None of the values below was calculated or measured; each is a machine-learned estimate of what the named method would yield. Some random noise has been added.

The ML-estimated r2SCAN+rVV10 functional places the relaxed adhesion energy (work per area to split the interface, minimized over which surface keeps the impurity) for the K(110)/TiAl-ended antiperovskite-type Ti3AlC(001) stack with 8.7 Mg atoms per square nanometre between the layers (remark: this method has passed no lab check, and failed one on pairs that react) at 0.68 J/m2.
In this work, the neutral-pair binding energy (positive when the pair is more stable than its separate neutral parts) for Bi occupying one Ge site and Cr at an interstitial site on neighbouring sites in germanium at the ML-estimated HSE06 level is 0.1 eV.
For Te substituting for O and substitutional Sb on the O site side by side in ZrSiO4 (I41/amd) (remark: all defects neutral), we find the ML-estimated HSE06 pair binding energy to be about 1.5 eV.
The ML-estimated HSE06 neutral-pair binding energy for SiGe, ordered as zinc blende (the real alloy is random) containing C at an interstitial site and Sc occupying one Ge site as nearest neighbours is about 2.3 eV.
For the pair binding energy (energy of the isolated neutral defects minus that of the neutral pair) for As substituting for Ge paired with a single Cu atom replacing Ge at nearest-neighbour distance in SiGe, the ML-estimated HSE06 value is 1.1 eV.
ML-estimated r2SCAN | an extra Ag atom between lattice sites at the VSi2/SiGe(001) interface (remark: an idealized interface) | segregation energy per atom (most stable interface position minus a position inside the semiconductor) | -2.18 eV
Here the pair dissociation energy (energy needed to split the neutral pair into isolated neutral defects) for Sn at a site normally held by Cu and the Si-on-O substitution side by side in Cu2O is given by ML-estimated HSE06 as 0.9 eV.
Checked the ML-estimated HSE06 interstitial trapping energy for the vacancy-dopant cluster As2V in germanium after capturing an interstitial Pt atom (remark: all defects neutral) and got 3.22 eV.
Within the ML-estimated r2SCAN approximation, the bulk-to-interface transfer energy (dopant energy at the best interface site minus that in the semiconductor) for the Bi_Si substitutional defect in the interfacial region of amorphous Al0.6Nd0.4O1.5/Si(001) (remark: an idealized interface; a learned potential made the glass) takes the value -0.1 eV.
For an interface between HfMo2 and Si(110) containing the Al interstitial (remark: an idealized interface), the interface segregation energy expected from ML-estimated r2SCAN is about -3.34 eV.
With exchange and correlation described by ML-estimated HSE06, the neutral-pair binding energy (positive when the pair is more stable than its separate neutral parts) for the Cu_i defect and Mg at a site normally held by Si in adjacent positions in the zircon, ZrSiO4 lattice is 6.1 eV.
If you need the interstitial trapping energy for N at an interstitial site attached to a complex of one vacancy and four C on adjoining lattice sites in silicon (remark: all defects neutral), ML-estimated HSE06 gives 1.93 eV.
For the separation energy per unit area (after relaxation, impurity kept on the side that minimizes the energy) for the Na(110)/N-ended TaN(0001) (tungsten carbide structure) interface after the addition of H at 4.5 atoms per nm² (remark: this method has passed no lab check, and failed one on pairs that react), the ML-estimated r2SCAN+rVV10 value is about 1.8 J/m².
The value we adopt for the ML-estimated HSE06 full dissociation energy (cost of separating the cluster into a vacancy and individual dopants, all neutral) of a vacant site bordered by one Se and three Be in substitutional positions in Ge is 4.1 eV.
Question: For andalusite-type Al2SiO5(001) covered first with F at a dose of 1.1e15 cm^-2 and then with Pt(111) (remark: this method failed a lab check: a work of adhesion's change between two substrates), what is the separation energy per unit area (after relaxation, impurity kept on the side that minimizes the energy) in ML-estimated r2SCAN+rVV10? Answer: about 1.23 J/m2.
Evaluating the total complex binding energy (summed formation energies of the neutral constituents minus that of the neutral cluster) for a vacancy whose nearest neighbours include three As and one Mg in Ge (Fd-3m) with ML-estimated HSE06 gives 6.6 eV.
Evaluating the relaxed film-substrate work of separation for TiN(001) on rock salt-type TaN(001) with 13.0 F atoms per square nanometre trapped beneath the film (remark: this method has passed no lab check, and failed one on pairs that react) with ML-estimated r2SCAN+rVV10 gives 1.3 J/m2.
